Approximate values from a learned model for known or invented materials

| Formula | Symmetry | System | Method | Remark | Result |
|---|---|---|---|---|---|
| Pt2CaNa2 | I4/mmm | - | ML-GGA-PBEsol | - | bulk modulus 44.4 GPa |
| a-SiO2/(Nd,Sm)O_x/a-HfO2 (Nd:Sm = 75:25 in the interlayer) | - | - | ML-r²SCAN | a learned potential made the glass; this method failed a lab check; the HfO2 is largely crystalline | threshold shift -0.562 V |
| K4Tl3SbSe5 | R-3m | interstitial K | ML-HSE | further charges may be stable | transition level above valence band (0/-1) 1.19 eV |
| ZrCa6Ge8O24 | C2 | - | ML-HSE | - | estimated band gap 5.29 eV |